Cr$_3$Co$_5$Sn$_6$Pt intermetallic (space group R3m, No. 160) was studied in ML-r²SCAN, where its real part of the dielectric function at 633 nm equals 6.

Within ML-r2SCAN+rVV10, Sn$_2$CuTe (tin copper telluride) (space group I4$_1$/amd, No. 141) is found to have a real part of the dielectric function at 633 nm of -10.